Note: every value here is a machine-learned estimate of the named method's result; none was calculated or measured. Some random noise has been added.

The ML-estimated r2SCAN meta-GGA film-substrate work of separation (including relaxation, with the impurity remaining on the surface where it is more stable) for the interface between gold(001) and tungsten trioxide (001) containing O impurities at 9.2e14 cm⁻² (remark: not checked against measurements) is 0.2 J/m².
Question: For the potassium(110)/titanium monosilicide (001) stack with O at a dose of 5.7e14 cm^-2 between the layers (remark: this method has passed no lab check, and failed one on pairs that react), what is the work of separation (relaxed, with the impurity staying on whichever surface gives the lower energy) in ML-estimated r2SCAN+rVV10? Answer: about 1.2 J/m².
The predicted trapping energy (energy released when the neutral cluster binds one more neutral interstitial) for the Al_i defect added to the dopant-decorated vacancy P3V in diamond-cubic Ge (Fd-3m), using ML-estimated HSE06 hybrid DFT, is 4.26 eV.
As for Cl at a substitutional site neighboring Zn at a substitutional site in Ge, the binding energy (positive if they attract) (between neutral defects) with ML-estimated HSE06 hybrid DFT comes out at 1.9 eV.
Estimated relaxed work of separation for a film of thallium(0001) on PtCoO<sub>2</sub>(11-20) with Mn impurities at 6.9e14 cm⁻² at the interface (remark: this method has passed no lab check, and failed one on pairs that react) (ML-estimated r2SCAN+rVV10): about 2.1 J/m².
For a layer of palladium(001) on a substrate of polar orthorhombic hafnia-type zirconia(110) with an amount of O equivalent to 0.56 ML sandwiched between them (remark: not checked against measurements), the relaxed work of separation (impurity left on the energetically preferred surface) expected from ML-estimated r2SCAN meta-GGA is 1.1 J/m².
The value we adopt for the ML-estimated r2SCAN meta-GGA interfacial dopant segregation energy of the Bi-on-Si substitution at the plane of contact between lithium and silicon(111) (remark: an idealized interface) is -1.8 eV.
For the complex binding energy (neutral defects, energy released on pairing) of As on O's site next to interstitial Au in α-quartz SiO2 (P3221), ML-estimated HSE06 hybrid DFT yields about 1.42 eV.
Within the ML-estimated HSE06 hybrid DFT approximation, the pair binding energy (> 0 is attractive) for neutral pair from neutral constituents for Ge on Al's site next to interstitial Al in rhombohedral LaAlO3 (R-3c) takes the value -0.26 eV.
Result for the vacancy-centred Sn4V cluster in diamond-cubic Ge with an interstitial Co atom attached, ML-estimated HSE06 hybrid DFT level, attachment energy (one extra neutral interstitial joining a neutral cluster, positive if bound): 1.74 eV.
The ML-estimated r2SCAN+rVV10 number for the relaxed work of separation of the bismuth(0001)/B-terminated hafnium diboride (0001) interface after the addition of Mn at 1.71 monolayer coverage (remark: this method has passed no lab check, and failed one on pairs that react) is 2.12 J/m².
Q: What is the ML-estimated r2SCAN+rVV10 work of separation (relaxed separated slabs minus the joined interface, per unit area, with the impurity on its preferred side) for tin dioxide (101) covered first with B at a dose of 1.1e15 cm^-2 and then with gold(111) (remark: this method failed a lab check: a work of adhesion's change between two substrates)? A: 1.6 J/m².
ML-estimated r2SCAN+rVV10 puts the interfacial work of separation (both surfaces relaxed, impurity retained by the one that binds it more strongly) for niobium(110) on hafnium nitride (110) with 11.0 atoms of Zr per square nanometre between them (remark: this method has passed no lab check, and failed one on pairs that react) at about 3.2 J/m².
